Predictions of a model fitted to DFT for real and hypothetical materials.

formula	space group	method	formation energy from the elements [eV atom⁻¹]
ordered Mg0.5Hg0.5O	I-42d, tetragonal	ML-hybrid DFT (HSE06)	-1.43
Al5Si	C2/m, monoclinic	ML-DFT (r2SCAN)	0.10
Hf6Ag2Mg	P-3m1, trigonal	ML-r2SCAN+rVV10	0.00
MoGa7Ti8F48	P-1, triclinic	ML-r2SCAN+U	-3.28